# A fitted model's guesses for real and hypothetical materials

With ML-hybrid DFT (HSE06), we obtain for a vanadium monovacancy (v_V) in SrGd₂VCu₃S₈ (P-43m) (remark: further charges may be stable) a (0/1−) thermodynamic transition level above the valence band edge of 0.89 eV. With ML-hybrid DFT (HSE06), we obtain for an oxygen dopant on an arsenic site (OAs) in GaAs (gallium arsenide) (F-43m) (remark: further charges may be stable) a (0/1−) thermodynamic transition level above the valence band edge of 1.05 eV. Calculations on Li on Mg's site in MgCd7Te8 (F-43m) with ML-r2SCAN+rVV10 with HSE06 band edges (remark: further charges may be stable) yield a (0/1−) thermodynamic transition level above the valence band edge of 0.07 eV. With ML-hybrid DFT (HSE06), we obtain for a phosphorus dopant on a chromium site (PCr) in MgCrO₄ (magnesium chromate) (Cmcm) (remark: further charges may be stable) a (0/1−) thermodynamic transition level above the valence band edge of 1.49 eV. With ML-r2SCAN with HSE06 band edges, we obtain for a chlorine dopant on an oxygen site (ClO) in RbTaO₃ (rubidium tantalate) (C2/m) (remark: further charges may be stable) a (0/1−) thermodynamic transition level above the valence band edge of 4.85 eV. With ML-hybrid DFT (HSE06), we obtain for an aluminum dopant on a germanium site (AlGe) in GeS₂ (germanium disulfide) (P4₂/nmc) (remark: further charges may be stable) a (0/1−) thermodynamic transition level above the valence band edge of 0.55 eV. Calculations on interstitial hafnium (Hfᵢ) in Cu₃HfO₄ (C2/m) with ML-DD-RSH-CAM (remark: further charges may be stable) yield a (0/1−) thermodynamic transition level above the valence band edge of 3.19 eV. Calculations on a sulfur dopant on a bromine site (SBr) in KInBr₃ (P-3) with ML-r2SCAN+rVV10 with HSE06 band edges (remark: further charges may be stable) yield a (0/1−) thermodynamic transition level above the valence band edge of 1.64 eV. With ML-hybrid DFT (HSE06), we obtain for magnesium on the sulfur site (MgS) in ordered Mg₀.₉₃₇₅Zn₀.₀₆₂₅S (Im-3m) (remark: further charges may be stable) a (0/1−) thermodynamic transition level above the valence band edge of 3.22 eV. Calculations on copper on the bismuth site (CuBi) in CuBi₂Se₃Cl (P2₁/m) with ML-r2SCAN+rVV10 with HSE06 band edges (remark: further charges may be stable) yield a (0/1−) thermodynamic transition level above the valence band edge of 0.08 eV. Calculations on F vacancy in PdIrF6 (P-31c) with ML-DD-RSH-CAM (remark: further charges may be stable) yield a (0/1−) thermodynamic transition level above the valence band edge of 3.54 eV. With ML-r2SCAN+rVV10 with HSE06 band edges, we obtain for a carbon dopant on an arsenic site (CAs) in LiGaSi₅As₆ (P31m) (remark: further charges may be stable) a (0/1−) thermodynamic transition level above the valence band edge of 0.10 eV. Calculations on antimony on the silicon site (SbSi) in CdSiSbP (Cc) with ML-hybrid DFT (HSE06) (remark: further charges may be stable) yield a (0/1−) thermodynamic transition level above the valence band edge of 1.27 eV. Calculations on Li vacancy in LiPSeS2 (C2/m) with ML-r2SCAN+rVV10 with HSE06 band edges (remark: further charges may be stable) yield a (0/1−) thermodynamic transition level above the valence band edge of 0.71 eV. Calculations on interstitial P in Ba2ZnBiP (I4) with ML-hybrid DFT (HSE06) (remark: further charges may be stable) yield a (0/1−) thermodynamic transition level above the valence band edge of 0.21 eV. Calculations on an oxygen monovacancy (VO) in Li₅TlO₄ (Pban) with ML-r2SCAN with HSE06 band edges (remark: further charges may be stable) yield a (0/1−) thermodynamic transition level above the valence band edge of 3.25 eV. With ML-hybrid DFT (HSE06), we obtain for Se on Al's site in Ag2Al2Se3S (C2) (remark: further charges may be stable) a (0/1−) thermodynamic transition level above the valence band edge of 1.18 eV. Calculations on a carbon dopant on an oxygen site (CO) in Pd(NO₃)₂ (palladium nitrate) (P2₁/c) with ML-DD-RSH-CAM (remark: further charges may be stable) yield a (0/1−) thermodynamic transition level above the valence band edge of 3.33 eV. Calculations on a bismuth dopant on an oxygen site (BiO) in Al₂O₃ (alumina) (R-3c) with ML-PBE0 (remark: further charges may be stable) yield a (0/1−) thermodynamic transition level above the valence band edge of 5.12 eV. Calculations on a lithium dopant on a beryllium site (LiBe) in Cd₃BeSe₄ (P-43m) with ML-r2SCAN+rVV10 with HSE06 band edges (remark: further charges may be stable) yield a (0/1−) thermodynamic transition level above the valence band edge of 0.20 eV. With ML-DD-RSH-CAM, we obtain for an oxygen monovacancy (VO) in YB₃O₆ (yttrium metaborate) (Ibam) (remark: further charges may be stable) a (0/1−) thermodynamic transition level above the valence band edge of 7.97 eV. With ML-r2SCAN with HSE06 band edges, we obtain for Al on Sn's site in Cd2SnGeP4 (I-4) (remark: further charges may be stable) a (0/1−) thermodynamic transition level above the valence band edge of 0.01 eV. Calculations on a platinum dopant on a zinc site (PtZn) in ZnSiAsP (I2₁2₁2₁) with ML-DD-RSH-CAM (remark: further charges may be stable) yield a (0/1−) thermodynamic transition level above the valence band edge of 1.10 eV. Calculations on a selenium dopant on a chlorine site (SeCl) in KZn₂(BO₃)Cl₂ (R32) with ML-r2SCAN with HSE06 band edges (remark: further charges may be stable) yield a (0/1−) thermodynamic transition level above the valence band edge of 3.10 eV.